| compound | symmetry | functional | shear modulus [GPa] |
|---|---|---|---|
| Sn₆PTe₃Se₂ | C2/m, #12 | ML-r2SCAN+rVV10 | 24.4 |
| AgZn₂AlS₄ | Pmn2₁, #31 | ML-r²SCAN | 27.9 |